Learned estimates of DFT results for materials that may not exist:

ML-RPBE gives the (10-17) face of In2SbTe (space group R-3m) a surface formation energy of 0.18 J m⁻². ML-BEEF-vdW, on RPBE's structures gives the (121) surface of TmAlO3 (space group Pnma) an adsorption energy ΔE_ads of CO calculated with the BEEF-vdW functional of -0.61 eV. ML-r2SCAN with HSE06 band edges gives As at the P position in MnP4 (space group Cc) (in the growth that favours it most) (remark: further charges may be stable) a defect formation energy at mid-gap of 0.23 eV. ML-GGA-PBEsol predicts that Y3C (space group P42/n) has an intrinsic resistivity at 300 K of 172 μΩ-cm. ML-r2SCAN+rVV10 gives amorphous Te50Sb43Bi7 (remark: a learned potential made the glass) a ΔE_form of 0.01 eV per atom. ML-r²SCAN predicts that Al2O3 with an AuMo overlayer (remark: a learned potential made the glass; this method failed a lab check) has an EWF of 4.51 eV. ML-r2SCAN+rVV10 gives Tl2Ag2NpTe4 (space group C2/m) an estimated energy band gap of 0.37 eV. ML-r²SCAN gives the Ge_Nb–Nb_Ge double antisite in NbGe (space group P63/mmc) (charge: 0) a total energy change on exchanging the positions of two nearby atoms of 4.50 eV. ML-HSE06 + SOC gives the GaAs/GaAs0.8125Sb0.1875 heterojunction, (110) orientation, at the in-plane lattice constant of InP (remark: this method failed a lab check) a valence-band offset (first layer minus the second layer) of -0.13 eV. ML-r²SCAN predicts that HfO2 with a crystalline Hf3CaN4 overlayer (remark: a learned potential made the glass) has an unrelaxed W_sep of 2.46 J m⁻². ML-r2SCAN+rVV10 gives BaGeMoPH7F4 (space group Pmmn) an estimated energy band gap of 1.70 eV. ML-r2SCAN+rVV10 gives B21H30C7N10O8 (space group P-1) an enthalpy of formation of -0.71 eV per atom. ML-r²SCAN gives the (10-1) surface of Ta2Ca3 (space group P21/m) an electron work function of 2.76 eV. ML-r²SCAN gives Nb2VB2 (space group P4/mbm) a plasma energy ħω_p of 4.00 eV. ML-r²SCAN predicts that RhPt2Cu (space group R-3m) has a plasma energy ħω_p of 6.95 eV. ML-HSE gives Cs3Sc3Zn2CdS9 (space group P21/c) an estimated energy band gap of 3.07 eV. ML-r2SCAN+rVV10 gives amorphous ZrO2-Ta2O5 (molar ratio 79.5:20.5) (remark: a learned potential made the glass) a density ρ of 6.48 g/cm^3. ML-r2SCAN+rVV10 gives Ta4AgBiN (space group Cmcm) a plasma energy ħω_p of 2.97 eV. ML-r²SCAN gives HfO2 with a VPt overlayer (remark: a learned potential made the glass; this method failed a lab check) an EWF of 4.19 eV. ML-r²SCAN predicts that the (110) face of ordered Sr0.5Ca0.5MnBiH (space group P4mm) has a surface formation energy of 0.66 J m⁻². ML-r²SCAN predicts that ZrO2 with an AgMo overlayer (remark: a learned potential made the glass; this method failed a lab check) has an EWF of 3.94 eV. ML-r²SCAN gives La2Ir4MgP3 (space group R3) a plasma energy ħω_p of 2.25 eV. ML-r2SCAN+rVV10 with HSE06 band edges gives 1L-BiOBr on a Bi(0001) electrode (remark: this method failed a lab check) an n-type Schottky barrier of -0.30 eV. ML-r2SCAN on a learned potential's paths gives Bi vacancy migration in BiRh2Al2 (space group I4/mmm) (path: the easiest) a migration barrier of 1.70 eV. ML-HSE predicts that Si at the Al position in AgCdAlTe3 (space group Cm) (remark: further charges may be stable) has a (+1/0) charge transition level above the VBM of 0.86 eV. an ML model of a dielectric-dependent hybrid + SOC predicts that the BaZr0.25Ti0.75O3/NaSbO3 heterojunction, (001) orientation, at the in-plane lattice constant of SrTi0.75Ge0.25O3 (remark: this method failed a lab check) has a conduction-band offset (second layer minus the first layer) of -0.98 eV. ML-r2SCAN+rVV10 gives Ba15Y8Bi4S3 (space group Immm) a plasma energy ħω_p of 1.24 eV. ML-HSE predicts that HfMnCoBiO6 (space group P-1) has an electronic contribution to the dielectric constant of 5.14. ML-r²SCAN predicts that Ti3Ir2Pd2P4 (space group Pm) has an estimated energy band gap of 0.00 eV. ML-r2SCAN+rVV10 predicts that NiLi2TaSe4 (space group P-42m) has an isotope-pure κ_ph at T = 300 K, averaged over directions (BTE, r2SCAN) of 2.78 W m-1 K-1. ML-r²SCAN gives amorphous Cu55Ni28Co17 (remark: a learned potential made the glass; the modulus is about 15% above a fully relaxed glass's) a Young's modulus of 107 GPa. ML-HSE predicts that RbNbSi3O9 (space group P21) has an estimated energy band gap of 5.60 eV.